Estimates, from a fitted model

# ML-estimated melting point [K]; ML-estimated formation enthalpy [eV/atom]; ML-estimated characteristic Debye temperature [K]; ML-estimated volume per atom [Å^3]
RbCaH3F6: 541 -2.66 264 13.14
La26Ni8In9: 1019 -0.44 166 29.9
Rb3SmCl6: 1065 -2.41 160 35.6
LiBr0.35F0.65: 955 -2.69 438 12.66
GaAg5: 956 -0.03 216 16.83
DySe (dysprosium monoselenide): 2468 -2.08 217 23.2
Na0.3K0.7Cl: 934 -2.23 250 28.2
VAg: 1460 0.17 311 15.48
Rb2TlF5: 916 -2.47 180 19.09
TiHgSe3 [R-3c]: 1073 -0.79 181 23.6
PdCl4 (palladium(IV) chloride): 386 -0.41 166 24.2
Cs3Nd2I9: 959 -1.73 108 46.6
Cs2LaBr5: 987 -2.24 134 38.8
Dy26Os8P9 [P4/mbm]: 1696 -0.86 223 22.6
SmTe13: 800 -0.22 158 33.3
Cr2Te: 1397 -0.17 243 17.42
Ge3PtW3: 1676 -0.11 314 15.56
BrO: 270 -0.07 139 22.1
SrTl12Se2I9Cl: 728 -0.74 109 36.8
Rb3HoCl6: 1079 -2.43 165 34.4
AsPbSe3: 806 -0.28 165 26.2
Ce26Mg8In9 [P4/mbm]: 1087 -0.35 172 31.3
SeF4 (selenium(IV) fluoride): 250 -1.68 184 15.68
TeNi5: 1379 -0.11 307 12.67